Machine-learning estimates, not calculations

Calculations on the Nb$_{3}$Ge (111)/Ho (10-11) interface with estimated r²SCAN+rVV10 yield a work of separation W$_{sep}$ of 3.23 J/m2.
Calculations on the bcc W (110)/MgPd (111) interface with estimated r²SCAN+rVV10 yield a work of separation W$_{sep}$ of 3.52 J/m2.
With estimated r²SCAN+rVV10, we obtain for the PtIn$_{2}$ (111)/Nb$_{2}$GaC (0001) interface a work of separation W$_{sep}$ of 3 J/m2.
With estimated r²SCAN+rVV10, we obtain for the Zr$_{3}$Te (110)/Nb$_{3}$Au (100) interface a work of separation W$_{sep}$ of 4.09 J/m2.
Calculations on the Ti$_{5}$Se$_{4}$ (100)/IrF$_{3}$ (01-12) interface with estimated r²SCAN+rVV10 (remark: this method failed a lab check: work of separation) yield a work of separation W$_{sep}$ of 1.55 J/m2.
With estimated r²SCAN+rVV10, we obtain for the NdPt$_{2}$ (110)/Ti$_{2}$AlN (0001) interface a work of separation W$_{sep}$ of 4.26 J/m2.
With estimated r²SCAN+rVV10, we obtain for the YPd$_{3}$ (111)/monoclinic MoO$_{2}$ (10-1) interface a work of separation W$_{sep}$ of 2.04 J/m2.
With estimated r²SCAN+rVV10, we obtain for Fm-3m YH2(111) on Pm-3n V3Si(100) a work of separation W$_{sep}$ of 2.42 J/m2.
With estimated r²SCAN+rVV10, we obtain for the TmAu (110)/TiAl$_{3}$ (001) interface a work of separation W$_{sep}$ of 2.64 J/m2.
With estimated r²SCAN+rVV10, we obtain for the Ru (10-10)/PdCu$_{3}$ (110) interface a work of separation W$_{sep}$ of 3.87 J/m2.
Calculations on Fm-3m Cu(100) on Fdd2 Y3Ge5(011) with estimated r²SCAN+rVV10 yield a work of separation W$_{sep}$ of 2.4 J/m2.
With estimated r²SCAN+rVV10, we obtain for Ir(001) on CaSnO3(001) (orthorhombic perovskite structure) (remark: this method failed a lab check: a work of adhesion's change between two substrates) a work of separation W$_{sep}$ of 2.24 J/m2.
With estimated r²SCAN+rVV10, we obtain for the TaB (010)/AlSb (110) interface (remark: this method failed a lab check: work of separation) a work of separation W$_{sep}$ of 3.19 J/m2.
With estimated r²SCAN+rVV10, we obtain for Pm-3m MgAg(110) on Cmcm Hf3AlN(001) a work of separation W$_{sep}$ of 2.26 J/m2.
Calculations on P63/mmc Co(10-10) on I41/a SrZnF4(001) with estimated r²SCAN+rVV10 (remark: this method failed a lab check: work of separation) yield a work of separation W$_{sep}$ of 0.94 J/m2.
Calculations on the Ta (111)/Sr$_{2}$Ge (100) interface with estimated r²SCAN+rVV10 (remark: this method failed a lab check: work of separation) yield a work of separation W$_{sep}$ of 1.71 J/m2.
With estimated r²SCAN+rVV10, we obtain for Fm-3m Ac(111) on R-3m RbTbSe2(10-14) (remark: this method failed a lab check: work of separation) a work of separation W$_{sep}$ of 0.85 J/m2.
With estimated r²SCAN+rVV10, we obtain for the In$_{4}$Sn$_{3}$O$_{12}$ (001)/CdAs$_{2}$ (100) interface a work of separation W$_{sep}$ of 1.09 J/m2.
With estimated r²SCAN+rVV10, we obtain for F-43m InP(111)B on Fm-3m Na2Se(111) a work of separation W$_{sep}$ of 0.7 J/m2.
With estimated r²SCAN+rVV10, we obtain for the AlGa$_{3}$N$_{4}$ (010) [wurtzite (11-20)]/K$_{3}$OI (100) interface a work of separation W$_{sep}$ of 1.83 J/m2.
With estimated r²SCAN+rVV10, we obtain for the NbRu (111)/SrNb$_{4}$O$_{6}$ (001) interface a work of separation W$_{sep}$ of 2.55 J/m2.
Calculations on the ThSe$_{2}$ (001)/BiO$_{2}$ (11-1) interface with estimated r²SCAN+rVV10 yield a work of separation W$_{sep}$ of 1.48 J/m2.
Calculations on the Al$_{3}$Sc (111)–rock salt-structured VN (110) interface with estimated r²SCAN+rVV10 (remark: this method has passed no lab check, and failed one on pairs that react) yield a work of separation W$_{sep}$ of 2.89 J/m2.
With estimated r²SCAN+rVV10, we obtain for the TiAlN$_{2}$ (001) [rock salt (100)]/LaZn (100) interface a work of separation W$_{sep}$ of 2.11 J/m2.